Compound; Symmetry; Method; Fermi-surface rms average of vF [×10⁵ m/s]
Ga3MgCu4Mn2; #115; ML-r2SCAN; 7.0